The numbers that follow are not calculations or measurements: all are machine-learned estimates of what the specified method would give. Some random noise has been added.

With exchange and correlation described by ML-predicted r2SCAN+rVV10, the relaxed interfacial work of separation for the Ta(110)/Ta2O5(100) (B-type pentoxide structure) junction incorporating 8.7 N atoms per square nanometre (remark: this method failed a lab check: a work of adhesion's change between two substrates) is 1.83 J/m².
For reference, the ML-predicted r2SCAN+rVV10 relaxed separation energy per unit area for the Re(0001)/TiC(110) (rock salt structure) stack with 12.9 atoms/nm² of Mg between the layers (remark: this method has passed no lab check, and failed one on pairs that react) is about 2.66 J/m².
In this work, the separation energy per unit area (after relaxation, impurity kept on the side that minimizes the energy) for the Pb(111)/rock salt-type MgO(110) stack with O at a coverage of 1/2 ML between the layers (remark: this method failed a lab check: a work of adhesion's change between two substrates) at the ML-predicted r2SCAN+rVV10 level is 1.1 J/m².
The entry for an overlayer of Ni(001) on N-ended TaN(11-21) (ε-TaN structure) with N impurities at 6.7e14 cm⁻² at the buried interface (remark: this method has passed no lab check, and failed one on pairs that react) records the ML-predicted r2SCAN+rVV10 interfacial work of separation as 1.58 J/m2.
Note on Ir(111) on Sr-ended orthorhombic perovskite-type SrHfO3(010) with 4.0 atoms/nm² of F trapped beneath the film (remark: not checked against measurements): relaxed work of separation (cost per unit area of detaching the film, with the impurity on the more favourable face) with ML-predicted r2SCAN is about 0.8 J/m2.
The ML-predicted r2SCAN+rVV10 prediction for the relaxed work of separation (impurity left on the energetically preferred surface) of an overlayer of In(101) on baddeleyite-type ZrO2(001) with a sheet density of 1.3e15 B atoms per cm² at the buried interface (remark: this method failed a lab check: a work of adhesion's change between two substrates) is about 1.3 J/m².
With the ML-predicted r2SCAN+rVV10 functional, the relaxed adhesion energy (work per area to split the interface, minimized over which surface keeps the impurity) for V(110) in contact with Mn5Si3-type Ti5Si3(10-10) across an interface containing 5.3e14 H atoms per square centimetre (remark: this method has passed no lab check, and failed one on pairs that react) works out to 4.59 J/m2.
